ML-r2SCAN with hybrid band edges predicts that amorphous La0.9Zn0.1O1.45 on monolayer WS2 (remark: a learned potential made the glass; this method failed a lab check) has an electron barrier of 3.36 eV.

ML-r2SCAN with hybrid band edges gives the InP–Si<sub>0.8</sub>Nb<sub>0.2</sub>O<sub>2.1</sub> interface (remark: a learned potential made the glass; this method failed a lab check) an electron barrier of 2.76 eV.

ML-r2SCAN with hybrid band edges predicts that the GaN–P<sub>0.5</sub>Sc<sub>0.5</sub>O<sub>1.22</sub>N<sub>0.52</sub> interface (remark: a learned potential made the glass; this method failed a lab check) has an electron barrier of 2.71 eV.

ML-r2SCAN with hybrid band edges predicts that the 1L MoTe<sub>2</sub>–Si<sub>0.6</sub>Hf<sub>0.4</sub>O<sub>2</sub> interface (remark: a learned potential made the glass; this method failed a lab check) has an electron barrier of 2.03 eV.

ML-r2SCAN with hybrid band edges predicts that the 1L WSe<sub>2</sub>–B<sub>0.9</sub>Si<sub>0.1</sub>O<sub>1.13</sub>N<sub>0.28</sub> interface (remark: a learned potential made the glass; this method failed a lab check) has an electron barrier of 2.53 eV.

ML-r2SCAN with hybrid band edges predicts that the GaN–La<sub>0.7</sub>Cu<sub>0.3</sub>O<sub>1.16</sub>N<sub>0.13</sub> interface (remark: a learned potential made the glass; this method failed a lab check) has an electron barrier of 1.11 eV.

ML-r2SCAN with hybrid band edges gives amorphous P0.8Y0.2O2.3 on GaN (remark: a learned potential made the glass; this method failed a lab check) an electron barrier of 4.59 eV.

ML-r2SCAN with hybrid band edges gives the 1L WSe<sub>2</sub>–Zn<sub>0.7</sub>Zr<sub>0.3</sub>O<sub>1.3</sub> interface (remark: a learned potential made the glass; this method failed a lab check) an electron barrier of 0.65 eV.

ML-r2SCAN with hybrid band edges predicts that the 1L WS<sub>2</sub>–Si<sub>0.9</sub>Mg<sub>0.1</sub>O<sub>1.9</sub> interface (remark: a learned potential made the glass; this method failed a lab check) has an electron barrier of 2.61 eV.

ML-r2SCAN with hybrid band edges gives the 1L MoS<sub>2</sub>–La<sub>0.6</sub>Al<sub>0.4</sub>O<sub>1.29</sub>N<sub>0.14</sub> interface (remark: a learned potential made the glass; this method failed a lab check) an electron barrier of 3.21 eV.

ML-r2SCAN with hybrid band edges predicts that the Si–Si<sub>0.7</sub>Ho<sub>0.3</sub>O<sub>1.03</sub>B<sub>0.44</sub> interface (remark: a learned potential made the glass; this method failed a lab check; 4f levels left out) has an electron barrier of 2.34 eV.

ML-r2SCAN with hybrid band edges gives amorphous Si0.9Ho0.1O1.95 on 4H-SiC (remark: a learned potential made the glass; this method failed a lab check; 4f levels left out) an electron barrier of 2.66 eV.

ML-r2SCAN with hybrid band edges gives the InP–Nb<sub>0.6</sub>Pr<sub>0.4</sub>O<sub>2.1</sub> interface (remark: a learned potential made the glass; this method failed a lab check; 4f levels left out) an electron barrier of 1.82 eV.

ML-r2SCAN with hybrid band edges gives amorphous Hf0.9Sc0.1O1.67N0.19 on Si (remark: a learned potential made the glass; this method failed a lab check) an electron barrier of 1.35 eV.

ML-r2SCAN with hybrid band edges gives amorphous Si0.6Ca0.4O1.6 on SiGe3 (remark: a learned potential made the glass; this method failed a lab check) an electron barrier of 3.21 eV.

ML-r2SCAN with hybrid band edges predicts that the 4H-SiC–Er<sub>0.6</sub>Sc<sub>0.4</sub>O<sub>1.5</sub> interface (remark: a learned potential made the glass; this method failed a lab check; 4f levels left out) has an electron barrier of 0.22 eV.